Predictions of a model fitted to DFT for possibly hypothetical materials (not first-principles results):

[ML-r2SCAN with HSE06 band edges] Ac2Ba2O5 (P21/m), vacancy on the Ac sublattice (remark: further charges may be stable): trap depth E_c − E_t (0/-) = 2.90 eV
[ML-HSE06] Sr2YSbO6 (P21/c), N on O's site (remark: further charges may be stable): trap depth E_c − E_t (0/-) = 3.33 eV
[ML-HSE06] SnCaSr (P4/nmm), N dopant on a Sr site (remark: further charges may be stable): trap depth E_c − E_t (0/-) = 0.44 eV
[ML-HSE06] PaCuKSe3 (Cmcm), Co dopant on a Cu site (remark: further charges may be stable): trap depth E_c − E_t (0/-) = 0.24 eV